Properties predicted by machine learning.

trigonal Sr5Zr7C4Se10 (space group P3m1)
functional: ML-r2SCAN
formation energy: -1.57 eV per atom

triclinic TlCu2MoCl8 (space group P-1)
functional: ML-r2SCAN+U+rVV10
formation energy: -0.94 eV per atom

trigonal Nd4N2Cl3 (space group P-3m1)
functional: ML-r2SCAN
formation energy: -2.06 eV per atom

LaTaFe (space group P4/nmm)
functional: ML-r2SCAN
formation energy: 0.16 eV per atom

tetragonal Ir5HgP (space group P4/mmm)
functional: ML-r2SCAN
formation energy: 0.05 eV per atom

trigonal Fe5Ge4 (space group P3)
functional: ML-r2SCAN
formation energy: 0.07 eV per atom

rhombohedral Mg2Ni2GeSb (space group R3m)
functional: ML-r2SCAN+rVV10
formation energy: -0.35 eV per atom

triclinic ZnNi2AsO6 (space group P1)
functional: ML-r2SCAN+U
formation energy: -1.33 eV per atom

rhombohedral Zr3Ge3O2 (space group R3m)
functional: ML-r2SCAN+rVV10
formation energy: -1.68 eV per atom

K3CdBr5 (space group I4/mcm)
functional: ML-r2SCAN+rVV10
formation energy: -1.65 eV per atom

trigonal Mg5GaB2 (space group P-3c1)
functional: ML-r2SCAN
formation energy: -0.04 eV per atom

tetragonal ThAu2Ge2 (space group I4/mmm)
functional: ML-r2SCAN
formation energy: -0.49 eV per atom